Approximate values: calculated results with some random noise added.

Approximate HSE06 predicts the E(solute at interface) − E(solute in bulk Si0.5Ge0.5) for Cu in an interfacial interstitial site of the Si0.5Ge0.5/Ge(001) heterostructure (sheet concentration of 1.55×10¹⁴ atoms/cm²) (remark: another sort of site lies lower; the alloy is an ordered stand-in) to be 0.04 eV.
The short answer is that the approximate r²SCAN change in the band discontinuities ΔEv and ΔEc (In0.5Al0.5As minus In0.5Ga0.5As) for substitutional Fe on the Al, Ga or In site at the In0.5Al0.5As/In0.5Ga0.5As(001) heterointerface (sheet concentration of 1.44×10¹⁴ atoms/cm²) is about -0.03 eV.
In the approximate r²SCAN description of O in an interfacial interstitial site of the Ge-on-Si(110) heterostructure (sheet concentration of 0.8×10¹⁴ atoms/cm²), the E_seg (from bulk Si) is -0.03 eV.
At the approximate r²SCAN+rVV10 with HSE06 band edges level, the valence band lineup (In2Se3-tet measured from CdCl2) for 1L-CdCl2/1L-In2Se3-tet (remark: this method failed a lab check: barrier for holes) is about 3.38 eV.
